Machine-learning estimates for known or invented materials (not calculations).

compound	method	remark	valence-band offset (film minus the substrate) [eV]
tetragonal Ba2ZnN2(001)/cubic GaAs(110) interface	ML-r2SCAN+rVV10 with HSE06 band edges	-	0.83
Fm-3m Li2S(111) on F-43m SiC(110)	ML-r2SCAN+rVV10 with HSE06 band edges	-	-0.69
NaCl-type LuN(100)/B1 MgO(100) interface, lattice match 2	ML-r2SCAN+rVV10 with HSE06 band edges	-	2.83
monoclinic ZrS3(001)/tetragonal SrS2(112) interface	ML-r2SCAN+rVV10 with HSE06 band edges	-	-1.65
R-3m Bi2Te2S(0001) on P3221 SiO2(10-11), fit 2	ML-r2SCAN+rVV10 with HSE06 band edges	-	3.71
4H-CdBr2(0001) [4H polytype]/orthorhombic MgTi2O5(110) interface	ML-r2SCAN+rVV10 with HSE06 band edges	-	-0.18
cubic KMgF3(110)/half-Heusler TmNiSb(110) interface	ML-r2SCAN+rVV10 with HSE06 band edges	4f levels left out	-7.15
monoclinic La2SiO5(010)/ferroelectric orthorhombic HfO2(110) interface	ML-r2SCAN+rVV10 with HSE06 band edges	-	0.00
cubic LaAlO3(110)/half-Heusler HoNiSb(110) interface	ML-r2SCAN+rVV10 with HSE06 band edges	4f levels left out	-3.94
monoclinic YNbO4(22-1)/tetragonal Ag4SiO4(101) interface	ML-r2SCAN+rVV10 with HSE06 band edges	-	-1.33
P4/nmm NdSF(001) on P42/mnm MgSb2O6(100)	ML-r2SCAN+rVV10 with HSE06 band edges	4f levels left out	1.91
P42/nmc HfO2(101) on P63/mmc Al5C3N(0001)	ML-r2SCAN+rVV10 with HSE06 band edges	-	-2.99
monoclinic Nb2O5(100)/hexagonal WSe2(0001) interface, lattice match 2	ML-r2SCAN+rVV10 with HSE06 band edges	-	-3.39
orthorhombic K2S3(010)/monoclinic TiS3(001) interface	ML-r2SCAN+rVV10 with HSE06 band edges	-	0.20
rhombohedral Cs2O(0001)/rhombohedral CaPdF6(01-12) interface	ML-r2SCAN+rVV10 with HSE06 band edges	-	3.08
trigonal AlPO4(0001)/cubic PbSe(100) interface	ML-r2SCAN+rVV10 with HSE06 band edges	-	-3.89
InSe(0001) (P6_3/mmc)/tetragonal Sr4As2O(001) interface	ML-r2SCAN+rVV10 with HSE06 band edges	-	-1.00
Fm-3m CaF2(110) on I-4 Cu2ZnSnS4(001), fit 3	ML-r2SCAN+rVV10 with HSE06 band edges	-	-4.75
tetragonal BaCu2O2(101)/monoclinic BaTi2O5(10-1) interface	ML-r2SCAN+rVV10 with HSE06 band edges	-	1.57
Pnma Cd2GeAs4(001) on Fm-3m PbSe(100)	ML-r2SCAN+rVV10 with HSE06 band edges	-	-0.01
monoclinic As2Se3(010)/cubic RuTe2(110) interface, lattice match 2	ML-r2SCAN+rVV10 with HSE06 band edges	-	-0.07
Fm-3m CaO(100) on F-43m AlP(110)	ML-r2SCAN+rVV10 with HSE06 band edges	-	-1.73
tetragonal K2MgH4(001)/cubic BaSnO3(100) interface	ML-r2SCAN+rVV10 with HSE06 band edges	-	0.05
rhombohedral MnTiO3(0001)/cubic Ge(111) interface	ML-r2SCAN+rVV10 with HSE06 band edges	-	-1.91